crystal	space group	case	functional	remark	result
tetragonal Nb5Te4(100)/tetragonal PbF4(001) interface	-	-	ML-r2SCAN+rVV10 with HSE06 band edges	this method failed a lab check	electron barrier -0.12 eV
CoSi2(111) contact to SnSe2 monolayer	-	-	ML-r2SCAN+rVV10 with HSE06 band edges	this method failed a lab check	electron barrier -0.02 eV
Y2Ni3PdGa4	P-4m2	-	ML-r²SCAN	-	bulk modulus 122 GPa
NaTaS2(100) slab	C2	-	ML-r²SCAN	-	surface energy 0.66 J/m²
La5IrS4(110) slab	I4/m	-	ML-r²SCAN	-	surface energy 0.76 J/m²
Cu2ZnSnSeS3	P1	nitrogen atom occupying a selenium lattice site	ML-DD-RSH-CAM	further charges may be stable	transition level above valence band (0/-1) 0.99 eV
hcp Er(10-11)/rhombohedral RbSmSe2(0001) interface	-	-	ML-r2SCAN+rVV10 with HSE06 band edges	this method failed a lab check; 4f levels left out	electron barrier 2.45 eV
La4Ir3C5	C2/m	-	ML-r²SCAN	-	bulk modulus 112 GPa